Machine-learning estimates, not calculations

| crystal | functional | work of interfacial separation [J m-2] |
|---|---|---|
| cubic V3Sn (100)/tetragonal Nb5Se4 (110) interface | ML-predicted r²SCAN+rVV10 | 1.9 |